Near room temperature, the ML-estimated incompressibility of SrH is 44 GPa.

Near room temperature, the ML-estimated thermal conductivity κ of RbLi₀.₉₂Cu₀.₀₈Se is 1.22 W/(m K).

Near room temperature, the ML-estimated average volume per atom of LiBaFe₄P₄ is 15.57 Å³.

Near room temperature, the ML-estimated thermal conductivity κ of MnCl is 1.79 W/(m K).

Near room temperature, the ML-estimated band gap of Na₀.₆₇K₀.₃₃Ag₂PS₄ is 2.51 eV.

Near room temperature, the ML-estimated thermal conductivity κ of EuGdO3 is 11.1 W/(m K).

Near room temperature, the ML-estimated Debye temperature Θ_D of Au0.41Pd0.59Te2 is 183 K.

Near room temperature, the ML-estimated elastic constant C11 of NF is 3.3 GPa.

Near room temperature, the ML-estimated band gap of SnPHO₅ is 5.01 eV.

Near room temperature, the ML-estimated enthalpy of formation of PbI4 is -0.28 eV/atom.

Near room temperature, the ML-estimated dielectric constant of Pd₂GeO₄ (space group Pnma, orthorhombic) is 6.1.

Near room temperature, the ML-estimated enthalpy of formation of Br₄Cs₂Pd is -1.4 eV/atom.